Approximate values: calculated results with some random noise added.

Method: approximate HSE06; property: metastable transition level ε(−/0) measured from the VBM; structure: Sr on Hf's site next to Sr on Hf's site in HfZrO4 (Pc, an ordered alloy) (remark: the host may rearrange around Sr_Hf–Sr_Hf(0)); value: 2.09 eV.
The short answer is that the approximate HSE06 association energy (> 0 is attractive) for E_F at the VBM for the Mg_C–Vac_C complex in cubic diamond (carbon) is 6.74 eV.
Within approximate r2SCAN, the upper bound for the barrier height of long-range 3-D migration for migration of the Be interstitial in monoclinic zirconia (P21/c, monoclinic, q = +2) comes to about 2.7 eV.
In approximate HSE06, the transition level ε(4−/2−) measured from the VBM associated with the C_O–C_O complex in sapphire (alumina) (remark: C_O–C_O(-4) may not be converged; a level of C_O–C_O may be missing) is 6.31 eV.
